{"formula": "Ge0.875Si0.125/ZnSe heterojunction on In0.125Ga0.875As(110)", "xc": "ML-HSE06+SOC", "remark": "this method failed a lab check", "CBM of ZnSe relative to Si0.125Ge0.875 [eV]": 0.1}
{"formula": "GaP0.25As0.75/GaAs heterojunction on AlAs(001)", "xc": "ML-HSE06+SOC", "remark": "this method failed a lab check", "CBM of GaAs relative to GaAs0.75P0.25 [eV]": -0.1}
{"formula": "ZnTe/Zn0.75Cd0.25S0.4375Te0.5625 heterojunction on InP(110)", "xc": "ML-HSE06+SOC", "remark": "this method failed a lab check", "CBM of Zn0.75Cd0.25S0.4375Te0.5625 relative to ZnTe [eV]": -0.7}
{"formula": "In0.75Ga0.25As0.5625P0.4375/AlAs0.6875P0.3125 on GaAs(001)", "xc": "ML-HSE06+SOC", "remark": "this method failed a lab check", "CBM of AlAs0.6875P0.3125 relative to In0.75Ga0.25As0.5625P0.4375 [eV]": 0.3}
{"formula": "In0.8125Ga0.1875As0.5P0.5/Al0.625In0.375As heterojunction on Si0.25Ge0.75(001)", "xc": "ML-HSE06+SOC", "remark": "this method failed a lab check", "CBM of In0.375Al0.625As relative to In0.8125Ga0.1875As0.5P0.5 [eV]": 0.5}
{"formula": "Zn0.8125Cd0.1875S0.1875Se0.8125/Si0.09375Ge0.90625 on GaAs(001)", "xc": "ML-HSE06+SOC", "remark": "this method failed a lab check", "CBM of Si0.09375Ge0.90625 relative to Zn0.8125Cd0.1875S0.1875Se0.8125 [eV]": 0.1}
{"formula": "GaP0.375Sb0.625/Hg0.3125Mg0.6875S on InP(001)", "xc": "ML-HSE06+SOC", "remark": "this method failed a lab check", "CBM of Hg0.3125Mg0.6875S relative to GaP0.375Sb0.625 [eV]": -0.4}
{"formula": "Al0.75In0.25As/InSb heterojunction on InAs(110)", "xc": "ML-HSE06+SOC", "remark": "this method failed a lab check", "CBM of InSb relative to In0.25Al0.75As [eV]": 0.1}
{"formula": "Ga0.5625In0.4375As/Ga0.8125In0.1875As heterojunction on GaAs(001)", "xc": "ML-HSE06+SOC", "remark": "this method failed a lab check", "CBM of In0.1875Ga0.8125As relative to In0.4375Ga0.5625As [eV]": 0.1}
{"formula": "In0.5Al0.5P/Al0.125Ga0.875P0.8125Sb0.1875 on Si0.75Ge0.25(001)", "xc": "ML-HSE06+SOC", "remark": "this method failed a lab check", "CBM of Al0.125Ga0.875P0.8125Sb0.1875 relative to In0.5Al0.5P [eV]": 0.2}
{"formula": "GaN/In0.125Al0.625Ga0.25N on AlN(0001)", "xc": "ML-HSE06+SOC", "remark": "this method failed a lab check", "CBM of In0.125Al0.625Ga0.25N relative to GaN [eV]": 0.2}
{"formula": "GaSb0.3125As0.6875/GaP heterojunction on InP(001)", "xc": "ML-HSE06+SOC", "remark": "this method failed a lab check", "CBM of GaP relative to GaAs0.6875Sb0.3125 [eV]": 0.0}